# Properties predicted by machine learning for known or invented materials (not first-principles results)

ML-r²SCAN run on Zr2Rh contact on diamond (111) finished: interface energy E_int = 2.43 J/m^2
ML-r²SCAN run on ZrBi contact on InAlAs2 (001) finished: interface energy E_int = 0.12 J/m^2
ML-r²SCAN run on WRh3 on AlN(000-1) finished: interface energy E_int = 2.35 J/m^2
ML-r²SCAN run on CaMg2 contact on ZnS (110) finished: interface energy E_int = -2.12 J/m^2
ML-r²SCAN run on Ti2Pd contact on AlGaSb2 (001) finished: interface energy E_int = 0.41 J/m^2
ML-r²SCAN run on PdZn on Ge(111) finished: interface energy E_int = 0.71 J/m^2
ML-r²SCAN run on Pt2Ga3 contact on InGaAs2 (110) finished: interface energy E_int = 0.74 J/m^2
ML-r²SCAN run on IrGe contact on H-terminated diamond (111) finished: interface energy E_int = 0.34 J/m^2
ML-r²SCAN run on Ti3Sb contact on InP (001) finished: interface energy E_int = -0.56 J/m^2
ML-r²SCAN run on La3Se4 contact on 4H-SiC (0001) finished: interface energy E_int = 2.13 J/m^2
ML-r²SCAN run on TiFe2 contact on AlN (000-1) finished: interface energy E_int = 2.91 J/m^2
ML-r²SCAN run on TiSb2 contact on SiGe (001) finished: interface energy E_int = 1.00 J/m^2